Task: estimate the ML model of a dielectric-dependent hybrid+SOC result for the La₀.₅Bi₀.₅Al₀.₇₅Sc₀.₂₅O₃/LaSc₀.₇₅Ga₀.₂₅O₃ interface, coherently strained to (001)-oriented KNbO₃ (remark: this method failed a lab check).
Answer: valence band offset of La₀.₅Bi₀.₅Al₀.₇₅Sc₀.₂₅O₃ with respect to LaGa₀.₂₅Sc₀.₇₅O₃ 0.29 eV

Task: estimate the ML model of a dielectric-dependent hybrid+SOC result for KNbO3/PbHfO3 on Sr0.5Pb0.5HfO3(001) (remark: this method failed a lab check).
Answer: valence band offset of KNbO₃ with respect to PbHfO₃ -0.46 eV

Task: estimate the ML model of a dielectric-dependent hybrid+SOC result for KTa0.25Sb0.75O3/AgNbO3 on CaZr0.25Hf0.75O3(001) (remark: this method failed a lab check).
Answer: valence band offset of KTa₀.₂₅Sb₀.₇₅O₃ with respect to AgNbO₃ -1.22 eV

Q: What does an ML model of a dielectric-dependent hybrid+SOC give for the KTaO₃/LaLuO₃ interface, coherently strained to (001)-oriented PbHf₀.₅Sn₀.₅O₃ (remark: this method failed a lab check)?
A: The valence band offset of KTaO₃ with respect to LaLuO₃ is -0.21 eV.

Task: estimate the ML model of a dielectric-dependent hybrid+SOC result for La0.5Bi0.5ScO3/KTaO3 on LaGaO3(001) (remark: this method failed a lab check).
Answer: valence band offset of La₀.₅Bi₀.₅ScO₃ with respect to KTaO₃ 1.23 eV

Task: estimate the ML model of a dielectric-dependent hybrid+SOC result for the LaSc₀.₇₅Ga₀.₂₅O₃/PbSnO₃ interface, coherently strained to (001)-oriented KTa₀.₂₅Sb₀.₇₅O₃ (remark: this method failed a lab check).
Answer: valence band offset of LaGa₀.₂₅Sc₀.₇₅O₃ with respect to PbSnO₃ -0.48 eV

Q: What does an ML model of a dielectric-dependent hybrid+SOC give for La0.5Y0.5ScO3/LaSc0.5Y0.5O3 on SrTiO3(001) (remark: this method failed a lab check)?
A: The valence band offset of La₀.₅Y₀.₅ScO₃ with respect to LaSc₀.₅Y₀.₅O₃ is 0.00 eV.

Q: What does an ML model of a dielectric-dependent hybrid+SOC give for the Pb₀.₅Sr₀.₅SnO₃/CaZrO₃ interface, coherently strained to (001)-oriented BaTiO₃ (remark: this method failed a lab check)?
A: The valence band offset of Sr₀.₅Pb₀.₅SnO₃ with respect to CaZrO₃ is 0.95 eV.

Task: estimate the ML model of a dielectric-dependent hybrid+SOC result for the PbSnO₃/Sr₀.₅Ba₀.₅TiO₃ interface, coherently strained to (001)-oriented NdScO₃ (remark: this method failed a lab check).
Answer: valence band offset of PbSnO₃ with respect to Ba₀.₅Sr₀.₅TiO₃ 0.22 eV

Q: What does an ML model of a dielectric-dependent hybrid+SOC give for the KNb₀.₇₅Ta₀.₂₅O₃/KNbO₃ interface, coherently strained to (001)-oriented SrTiO₃ (remark: this method failed a lab check)?
A: The valence band offset of KTa₀.₂₅Nb₀.₇₅O₃ with respect to KNbO₃ is -0.05 eV.

Q: What does an ML model of a dielectric-dependent hybrid+SOC give for the β-Al₀.₂₅In₀.₂₅Ga₁.₅O₃/β-Ga₁.₂₅Al₀.₇₅O₃ interface, coherently strained to (2̄01)-oriented β-Al₁.₂₅In₀.₂₅Ga₀.₅O₃ (remark: this method failed a lab check)?
A: The valence band offset of β-Al₀.₂₅In₀.₂₅Ga₁.₅O₃ with respect to β-Al₀.₇₅Ga₁.₂₅O₃ is 0.27 eV.

Q: What does an ML model of a dielectric-dependent hybrid+SOC give for the NaSbO₃/SrZrO₃ interface, coherently strained to (001)-oriented KTaO₃ (remark: this method failed a lab check)?
A: The valence band offset of NaSbO₃ with respect to SrZrO₃ is -0.21 eV.

Q: What does an ML model of a dielectric-dependent hybrid+SOC give for the SrHfO₃/BaSnO₃ interface, coherently strained to (001)-oriented LaScO₃ (remark: this method failed a lab check)?
A: The valence band offset of SrHfO₃ with respect to BaSnO₃ is 0.10 eV.

Task: estimate the ML model of a dielectric-dependent hybrid+SOC result for the β-Ga₂O₃/β-Ga₀.₅Al₁.₅O₃ interface, coherently strained to (001)-oriented β-Al₀.₇₅In₀.₂₅GaO₃ (remark: this method failed a lab check).
Answer: valence band offset of β-Ga₂O₃ with respect to β-Al₁.₅Ga₀.₅O₃ 0.27 eV

Q: What does an ML model of a dielectric-dependent hybrid+SOC give for KTa0.75Nb0.25O3/Ba0.5Sr0.5TiO3 on PbHf0.75Ti0.25O3(001) (remark: this method failed a lab check)?
A: The valence band offset of KTa₀.₇₅Nb₀.₂₅O₃ with respect to Ba₀.₅Sr₀.₅TiO₃ is -0.23 eV.

Task: estimate the ML model of a dielectric-dependent hybrid+SOC result for the Y₀.₅La₀.₅ScO₃/PbHfO₃ interface, coherently strained to (001)-oriented LaAl₀.₅Lu₀.₅O₃ (remark: this method failed a lab check).
Answer: valence band offset of La₀.₅Y₀.₅ScO₃ with respect to PbHfO₃ -0.76 eV

Q: What does an ML model of a dielectric-dependent hybrid+SOC give for the SrHfO₃/KNb₀.₅Ta₀.₅O₃ interface, coherently strained to (001)-oriented Ca₀.₅Pb₀.₅Sn₀.₅Ti₀.₅O₃ (remark: this method failed a lab check)?
A: The valence band offset of SrHfO₃ with respect to KTa₀.₅Nb₀.₅O₃ is -0.23 eV.

Q: What does an ML model of a dielectric-dependent hybrid+SOC give for the AgNbO₃/BiIn₀.₂₅Sc₀.₇₅O₃ interface, coherently strained to (001)-oriented KTa₀.₅Sb₀.₅O₃ (remark: this method failed a lab check)?
A: The valence band offset of AgNbO₃ with respect to BiSc₀.₇₅In₀.₂₅O₃ is -0.04 eV.

Task: estimate the ML model of a dielectric-dependent hybrid+SOC result for the β-In₀.₂₅Al₀.₇₅GaO₃/β-In₀.₅Al₁.₅O₃ interface, coherently strained to (010)-oriented β-AlGaO₃ (remark: this method failed a lab check).
Answer: valence band offset of β-Al₀.₇₅In₀.₂₅GaO₃ with respect to β-Al₁.₅In₀.₅O₃ 0.27 eV

Task: estimate the ML model of a dielectric-dependent hybrid+SOC result for the KNbO₃/SrSn₀.₅Zr₀.₅O₃ interface, coherently strained to (001)-oriented PrScO₃ (remark: this method failed a lab check).
Answer: valence band offset of KNbO₃ with respect to SrZr₀.₅Sn₀.₅O₃ 0.79 eV

Q: What does an ML model of a dielectric-dependent hybrid+SOC give for the PbSnO₃/PbHf₀.₂₅Zr₀.₇₅O₃ interface, coherently strained to (001)-oriented PbSnO₃ (remark: this method failed a lab check)?
A: The valence band offset of PbSnO₃ with respect to PbZr₀.₇₅Hf₀.₂₅O₃ is -0.25 eV.

Task: estimate the ML model of a dielectric-dependent hybrid+SOC result for the LaSc₀.₅Al₀.₅O₃/SrSn₀.₅Hf₀.₅O₃ interface, coherently strained to (001)-oriented SrZr₀.₅Ti₀.₅O₃ (remark: this method failed a lab check).
Answer: valence band offset of LaAl₀.₅Sc₀.₅O₃ with respect to SrHf₀.₅Sn₀.₅O₃ 0.69 eV

Q: What does an ML model of a dielectric-dependent hybrid+SOC give for the LaY₀.₇₅Ga₀.₂₅O₃/KNb₀.₅Ta₀.₅O₃ interface, coherently strained to (001)-oriented LaScO₃ (remark: this method failed a lab check)?
A: The valence band offset of LaGa₀.₂₅Y₀.₇₅O₃ with respect to KTa₀.₅Nb₀.₅O₃ is -0.19 eV.

Q: What does an ML model of a dielectric-dependent hybrid+SOC give for the PbTi₀.₅Hf₀.₅O₃/PbSnO₃ interface, coherently strained to (001)-oriented Sr₀.₅Ca₀.₅TiO₃ (remark: this method failed a lab check)?
A: The valence band offset of PbHf₀.₅Ti₀.₅O₃ with respect to PbSnO₃ is 0.50 eV.

Task: estimate the ML model of a dielectric-dependent hybrid+SOC result for the LaSc₀.₇₅Al₀.₂₅O₃/AgNbO₃ interface, coherently strained to (001)-oriented CaZr₀.₅Ge₀.₅O₃ (remark: this method failed a lab check).
Answer: valence band offset of LaAl₀.₂₅Sc₀.₇₅O₃ with respect to AgNbO₃ -0.90 eV

Task: estimate the ML model of a dielectric-dependent hybrid+SOC result for the Ba₀.₅Sr₀.₅Hf₀.₂₅Sn₀.₇₅O₃/SrSnO₃ interface, coherently strained to (001)-oriented LaYO₃ (remark: this method failed a lab check).
Answer: valence band offset of Ba₀.₅Sr₀.₅Hf₀.₂₅Sn₀.₇₅O₃ with respect to SrSnO₃ 0.04 eV

Q: What does an ML model of a dielectric-dependent hybrid+SOC give for the PbSnO₃/KNbO₃ interface, coherently strained to (001)-oriented BiInO₃ (remark: this method failed a lab check)?
A: The valence band offset of PbSnO₃ with respect to KNbO₃ is 0.23 eV.

Q: What does an ML model of a dielectric-dependent hybrid+SOC give for the SrGeO₃/Ag₀.₅Na₀.₅TaO₃ interface, coherently strained to (001)-oriented Ba₀.₅Ca₀.₅HfO₃ (remark: this method failed a lab check)?
A: The valence band offset of SrGeO₃ with respect to Na₀.₅Ag₀.₅TaO₃ is -0.04 eV.

Task: estimate the ML model of a dielectric-dependent hybrid+SOC result for the BaGe₀.₅Hf₀.₅O₃/SrZrO₃ interface, coherently strained to (001)-oriented Y₀.₅Bi₀.₅LuO₃ (remark: this method failed a lab check).
Answer: valence band offset of BaHf₀.₅Ge₀.₅O₃ with respect to SrZrO₃ 0.22 eV

Task: estimate the ML model of a dielectric-dependent hybrid+SOC result for the NaNbO₃/CaSnO₃ interface, coherently strained to (001)-oriented BiAl₀.₂₅Sc₀.₇₅O₃ (remark: this method failed a lab check).
Answer: valence band offset of NaNbO₃ with respect to CaSnO₃ 0.79 eV

Task: estimate the ML model of a dielectric-dependent hybrid+SOC result for the Na₀.₅K₀.₅TaO₃/Ag₀.₅K₀.₅NbO₃ interface, coherently strained to (001)-oriented SrTiO₃ (remark: this method failed a lab check).
Answer: valence band offset of K₀.₅Na₀.₅TaO₃ with respect to K₀.₅Ag₀.₅NbO₃ -0.75 eV

Q: What does an ML model of a dielectric-dependent hybrid+SOC give for NaSbO3/Y0.5Bi0.5ScO3 on KTa0.5Nb0.5O3(001) (remark: this method failed a lab check)?
A: The valence band offset of NaSbO₃ with respect to Y₀.₅Bi₀.₅ScO₃ is -1.48 eV.